Output of a DFT surrogate for known or invented materials (not simulated directly).

When Sc4N2S3 (C2/m) is calculated with ML-r²SCAN shifted to the HSE06 gap, the absorption threshold for vertical transitions at α = 10 μm⁻¹ is 3.5 eV.
We ran ML-r²SCAN+rVV10 shifted to the HSE06 gap on KSnPS4 (I4/mcm) and found that its absorption threshold for vertical transitions at α = 10 μm⁻¹ is 3.2 eV.
When Sr4Pa2O9 (P-3c1) is calculated with ML-r²SCAN shifted to the HSE06 gap, the absorption threshold for vertical transitions at α = 10 μm⁻¹ is 6.1 eV.
When Ba4LaV4Cu7O20 (P2_12_12_1) is calculated with ML-r²SCAN shifted to the HSE06 gap, the absorption threshold for vertical transitions at α = 10 μm⁻¹ is 2.9 eV.
We ran ML-r²SCAN+rVV10 shifted to the HSE06 gap on CaMgPBr (R-3m) and found that its absorption threshold for vertical transitions at α = 10 μm⁻¹ is 3.9 eV.
When BaScAgTe2S (P2_1) is calculated with ML-r²SCAN+rVV10 shifted to the HSE06 gap, the absorption threshold for vertical transitions at α = 10 μm⁻¹ is 2.5 eV.
When CsKWS4 (P2_1/m) is calculated with ML-r²SCAN+rVV10 shifted to the HSE06 gap, the absorption threshold for vertical transitions at α = 10 μm⁻¹ is 3.2 eV.
When SrCa3Ge2BN2F3 (P2_1/m) is calculated with ML-r²SCAN shifted to the HSE06 gap, the absorption threshold for vertical transitions at α = 10 μm⁻¹ is 2.2 eV.
When dolomite-type SrMg(CO3)2 is calculated with ML-r²SCAN+U shifted to the HSE06 gap, the absorption threshold for vertical transitions at α = 10 μm⁻¹ is 8.0 eV.
When Ta3Al3VInO16 (C2/m) is calculated with ML-r²SCAN shifted to the HSE06 gap, the absorption threshold for vertical transitions at α = 10 μm⁻¹ is 4.0 eV.
We ran ML-r²SCAN shifted to the HSE06 gap on Sr2YPaO6 (R3) and found that its absorption threshold for vertical transitions at α = 10 μm⁻¹ is 6.2 eV.
When BaZnF6 (R-3m) is calculated with ML-r²SCAN shifted to the HSE06 gap, the absorption threshold for vertical transitions at α = 10 μm⁻¹ is 2.1 eV.
We ran ML-r²SCAN shifted to the HSE06 gap+SOC on Pu2Ta3Ti3Bi3O21 (Cm) and found that its absorption threshold for vertical transitions at α = 10 μm⁻¹ is 4.2 eV.
When CeGeO4 (P2/c) is calculated with ML-r²SCAN shifted to the HSE06 gap, the absorption threshold for vertical transitions at α = 10 μm⁻¹ is 3.5 eV.
We ran ML-r²SCAN+rVV10 shifted to the HSE06 gap on C10H8BrN (P2_1/c) and found that its absorption threshold for vertical transitions at α = 10 μm⁻¹ is 3.8 eV.
When Sr3LaVCuN5 (C2) is calculated with ML-r²SCAN shifted to the HSE06 gap, the absorption threshold for vertical transitions at α = 10 μm⁻¹ is 2.4 eV.